Estimated by a model fitted to DFT

[estimated r2SCAN+rVV10] Sn(110) on a HoTl(110) substrate: work of separation = 1.69 J/m²